Estimates, from a fitted model

Each compound, then its ML-estimated forbidden gap [eV]
tetragonal LaSeBr (#129) = 2.77
GdAs2S4Se = 1.75
Cs2AgBiBr1.93I4.07 = 2.02
Ca2Si3PbSe9 = 2.03
Cu2.157Ag0.05Zn1.045Sn1.002S4 = 1.48
CrSeCl = 1.42
AsP0.9Y0.1Ru = 0.64
Y3Si5P9O = 1.26
Eu0.9Sr0.1Cu3Mg4O12 = 1.09
Lu0.54Yb0.46VO4 = 3.64
Cd3Se2Te = 1.47
CsSnSb = 0.57
Sr4PtHf3O12 = 2.98
NaSn0.97Si0.03P = 1.02
Li3P2Cl9 = 3.96
Y0.4La1.6MnNiO6 = 1.51
FeBaO2Br = 2.26
TbCd0.9Mn0.1F6 = 3.64
NaTaS2O7 = 4.24
K0.6Rb0.4PPbS4 = 2.55
Fe0.09Co2.91S4 = 0.46
Cu2ZnSn0.88Si0.12S4 = 1.61
Eu3Bi4O9 = 1.65
As2H8Ir3F14 = 3.76